Learned estimates of DFT results for possibly hypothetical materials.

Formula  Symmetry  Method  αV/3 at 300 K (r2SCAN) [ppm/K]
trigonal Nb2 O6 Sr1  P-31m  ML-r2SCAN, quasi-harmonic to first order  8
cubic NiCr2O4  -  ML-r2SCAN, quasi-harmonic to first order  5